Ca-Au-Al compound CaAu3Al7 (space group R-3c) by ML-r2SCAN => vibrational free energy (600 K) -134 meV/atom
cubic C(111)/ZnAs(010) interface by ML-r²SCAN+rVV10 => interface dipole 1.18 eV
BaAl4Ni6SnGeRh2 (space group P1) by ML-r2SCAN => absorption of a small sphere in water (700 to 1350 nm) 5.19 μm²/μm³
Ca-La-Al compound CaLaAl6 (space group Pmm2) by ML-r2SCAN => interband ε2 (1 eV) 46.7
AuSc4C2Te (space group Fm-3m) by ML-r2SCAN (remark: probably metallic, and in good metals electrons carry most of the heat) => minimum lattice thermal conductivity 0.97 W/(m K)
Li-V-Zn-Pt compound Li2VZn6Pt (space group P-3m1) by ML-r2SCAN => elastic constant (C44) 39.3 GPa
Sr3La3Al2C2 (space group R3m) by ML-r²SCAN+rVV10 => highest plasma frequency 2.12 eV
CsRbCdCl4 (space group I4mm) by ML-r²SCAN+rVV10 => predicted least direct gap 4.21 eV
Pb14H14B2N2O12Pt (space group P-1) by ML-r²SCAN+rVV10 => electron density of states mass 1.14 m_e
Ba2N3Ge2 (space group C2/m) by ML-r2SCAN => lowest plasma frequency 0.56 eV
Mg2Ga2S5 (magnesium gallium sulfide) (space group P-3m1), at 300 K by ML-r²SCAN+rVV10 => lattice thermal conductivity 10.1 W/(m K)
Ca3Mg2Li2Sb4 (calcium magnesium lithium antimonide) (space group P-3m1) by ML-r²SCAN+rVV10 shifted to the HSE06 gap => birefringence at 589 nm 0.135
Fe2Pd8Si (iron palladium silicide) (space group C2/m) by ML-r2SCAN => plasmonic quality −ε1/ε2 at 633 nm 0.26
SiSnBiSbO7 (space group P21), at 300 K by ML-r2SCAN => tunnelling percent of conductivity 32.5
MoBaON2 (space group C2221) by ML-r²SCAN shifted to the HSE06 gap => onset of direct absorption at 10 per μm 2.43 eV
Zr-Ti-Nb compound ZrTi2Nb6 (space group P6/mmm) by ML-r2SCAN => highest plasma frequency 5.45 eV